Compound & Space group & System & Functional & Remark & Result \\
\hline
TiN (001) deposited on MgWO$_{4}$ (010) & - & - & ML-r2SCAN+rVV10 & this method failed a lab check & work of separation W$_{sep}$ 0.81 J m⁻² \\
Cs$_{2}$KCuF$_{6}$ double perovskite & - & - & ML-DFT-r2SCAN & - & average electron effective mass 12.2 m_e \\
hexagonal PbTa$_{7}$O$_{19}$ & P$\bar{6}$c2 & - & ML-DFT-r2SCAN & without LO-TO splitting & highest-frequency Γ mode without LO–TO splitting 941 cm^-1 \\
junction between ZnS$_{1-x}$Se$_{x}$ (x = 0.625) and MgS$_{1-x}$Se$_{x}$ (x = 0.125), pseudomorphic on GaAs$_{0.9375}$P$_{0.0625}$(001) & - & - & ML-HSE06+SOC & this method failed a lab check & conduction band offset (MgS$_{0.875}$Se$_{0.125}$ relative to ZnS$_{0.375}$Se$_{0.625}$) 0.48 eV \\
junction between Al$_{x}$Ga$_{1-x}$As (x = 0.875) and Si$_{1-x}$Ge$_{x}$ (x = 0.03125), pseudomorphic on Ge(110) & - & - & ML-HSE06+SOC & this method failed a lab check & conduction band offset (Si$_{0.96875}$Ge$_{0.03125}$ relative to Al$_{0.875}$Ga$_{0.125}$As) -0.50 eV \\
monoclinic Cd(SO$_{4}$)$_{2}$ (112) & C2/m & from the bulk band edges & ML-r2SCAN+rVV10 & - & valence band maximum below the vacuum level 8.66 eV \\
junction between GaAs$_{1-x}$Sb$_{x}$ (x = 0.5) and MgS, pseudomorphic on In$_{0.1875}$Al$_{0.8125}$P(001) & - & - & ML-HSE06+SOC & this method failed a lab check & valence band offset (GaAs$_{0.5}$Sb$_{0.5}$ relative to MgS) 2.54 eV \\
trigonal Tl$_{3}$CaMn$_{2}$Cl$_{9}$ & P$\bar{3}$m1 & - & ML-DFT-HSE06 & - & estimated energy band gap 4.80 eV \\
PdSe2O5 & C2/c & Cl on O's site & ML-r2SCAN+rVV10 with HSE06 band edges & further charges may be stable & ε(0/1+) − E$_{v}$ 1.89 eV \\
cubic Ra$_{2}$YOsO$_{6}$ & Fm$\bar{3}$m & - & ML-DFT-r2SCAN & - & optical dielectric constant 5.39 \\
hexagonal hafnium metal (Hf) & P6$_{3}$/mmc & isolated Sb impurity & ML-DFT-r2SCAN & - & solution enthalpy referenced to the pure solute element -0.86 eV \\
MnSb2Te4 & C2/m & (100) surface & ML-r2SCAN+rVV10 & - & valence band maximum below the vacuum level 4.64 eV \\
melt-quenched amorphous (SnO$_{2}$)$_{0.64}$(SiO$_{2}$)$_{0.217}$(Ga$_{2}$O$_{3}$)$_{0.103}$(Al$_{2}$O$_{3}$)$_{0.04}$ & - & - & ML-r2SCAN with HSE06's shift & a learned potential made the glass; this method failed a lab check & estimated Tauc gap 2.91 eV \\
rhombohedral GeSb$_{2}$Se$_{4}$ & R3m & Mg$_\text{Sb}$ defect, at the chemical potential limit most favorable to the defect & ML-r2SCAN with HSE06 band edges & further charges may be stable & formation energy with the Fermi level at midgap -0.27 eV \\
melt-quenched amorphous (TiO$_{2}$)$_{0.53}$(SrO)$_{0.47}$ & - & - & ML-r2SCAN with HSE06's shift & a learned potential made the glass; this method failed a lab check & estimated Tauc gap 4.62 eV \\
orthorhombic Bi$_{19}$Se$_{9}$ (100) & Aea2 & - & ML-DFT-r2SCAN & - & E$_{vac}$ − E$_{F}$ 4.17 eV \\